Machine-learning estimates (not simulated directly):

When a substitutional I impurity (I_Te) in Te (space group P3₁21, #152) is calculated with ML-r2SCAN+rVV10 with HSE06 band edges (remark: further charges may be stable), the (0/+1) thermodynamic transition level above the valence band edge is 0.59 eV.
When amorphous CaCeO₃ on top of gallium nitride is calculated with ML-r2SCAN with hybrid band edges (remark: a learned potential made the glass; this method failed a lab check), the CBM of the insulator relative to the semiconductor is 0.96 eV.